Estimates, from a fitted model

compound | ML-estimated lattice parameter a [Å]
CsBS₂ (#167): 13.10
Sr₂Ni₀.₈Mg₀.₂WO₆ (#87): 5.504
DyAl₃(NO₃)₄ (#155): 9.97
I4/mmm Ce0.1La0.9Si2Ag2: 4.352
Fm-3m Ba2GdAsO6: 8.25